Within ML-r2SCAN meta-GGA, NbTiCBi in P-6m2 is found to have an estimated energy band gap of 0.0 eV.

Y4ZrTiMo2N2 in P4/mmm was studied in ML-r2SCAN meta-GGA, where its estimated energy band gap equals 0.0 eV.